- monolayer BiOBr on AuAl2(111): ML-r²SCAN+rVV10 with HSE06 band edges (remark: this method failed a lab check) electron barrier -0.49 eV